Calculated results with some random noise added

{"formula": "bixbyite yttrium sesquioxide", "case": "O-site F neighboring an O vacancy (F(O)–V(O))", "xc": "approximate HSE06", "transition level ε(2+/1+) measured down from the CBM [eV]": 1.7}
{"formula": "monoclinic ordered Hf0.5Zr0.5O2", "sg": "Pc", "case": "Hf-site Sr neighboring Hf-site Ti (Sr(Hf)–Ti(Hf)), ordered mixed crystal", "xc": "approximate HSE06", "remark": "the host may rearrange around Sr_Hf–Ti_Hf(+1); a lower state of Sr_Hf–Ti_Hf(+1) may be missing; the host may rearrange around Sr_Hf–Ti_Hf(0)", "transition level ε(1+/0) measured from the VBM [eV]": 0.5}
{"formula": "tetragonal ZrSiO4 (zirconium(IV) silicate)", "sg": "I4_1/amd", "case": "O-site N neighboring Si-site P (N(O)–P(Si))", "xc": "approximate HSE06", "transition level ε(2+/1+) measured from the VBM [eV]": 0.58}
{"formula": "orthorhombic HfO2 (hafnium(IV) oxide)", "sg": "Pca2_1", "case": "O-site F neighboring Hf-site Ti (F(O)–Ti(Hf))", "xc": "approximate HSE06", "pairing energy for neutral pair from neutral constituents (isolated defects minus complex) [eV]": 2.14}
{"formula": "θ-aluminum(III) oxide", "sg": "C2/m", "case": "Na hopping between interstitial positions, charge state +1", "xc": "approximate r2SCAN", "migration barrier along [0 1 0] [eV]": 0.31}
{"formula": "wurtzite aluminium nitride", "case": "Al-site Ca neighboring Al-site Ga (Ca(Al)–Ga(Al))", "xc": "approximate HSE06", "pairing energy for Ca(Al) (q = 0) + Ga(Al) (q = 0) -> (Ca(Al)-Ga(Al)) (q = 0) (isolated defects minus complex) [eV]": -0.2}
{"formula": "beta-Ga2O3", "sg": "C2/m", "case": "Ge on Ga's site next to N on O's site", "xc": "approximate HSE06", "transition level ε(1+/0) measured from the VBM [eV]": 1.49}
{"formula": "wurtzite gallium mononitride", "sg": "P6_3mc", "case": "Ga-site B neighboring Ga-site Cd (B(Ga)–Cd(Ga))", "xc": "approximate HSE06", "transition level ε(0/1-) measured down from the CBM [eV]": 2.29}